According to ML-r2SCAN+rVV10, monolayer PtTe2/Os (0001) has a unrelaxed work of separation of 1.83 J/m².
According to ML-r2SCAN+rVV10, monolayer InSe on Cu3Au(111) has a unrelaxed work of separation of 0.65 J/m².
At the ML-r2SCAN+rVV10 level, monolayer WSSe (S side down)/Ru (10-11) shows a unrelaxed work of separation of 1.58 J/m².
According to ML-r2SCAN+rVV10, monolayer BiOCl/AuAl2 (111) has a unrelaxed work of separation of 0.35 J/m².
According to ML-r2SCAN+rVV10, monolayer Sb2Te3/Rh (111) has a unrelaxed work of separation of 2.00 J/m².
According to ML-r2SCAN+rVV10, monolayer PtS2/1T-TaSe2 has a unrelaxed work of separation of 0.29 J/m².
According to ML-r2SCAN+rVV10, monolayer MoTe2/Bi (0001) has a unrelaxed work of separation of 0.30 J/m².
According to ML-r2SCAN+rVV10, monolayer WSe2 on Sc(0001) has a unrelaxed work of separation of 1.82 J/m².
According to ML-r2SCAN+rVV10, monolayer HfS2 on Ag(111) has a unrelaxed work of separation of 0.74 J/m².
At the ML-r2SCAN+rVV10 level, monolayer SnS2 on Pb(100) shows a unrelaxed work of separation of 0.46 J/m².
At the ML-r2SCAN+rVV10 level, monolayer ZrSe2/Ag (111) shows a unrelaxed work of separation of 0.84 J/m².
At the ML-r2SCAN+rVV10 level, monolayer BiOI on ZrSiTe shows a unrelaxed work of separation of 0.22 J/m².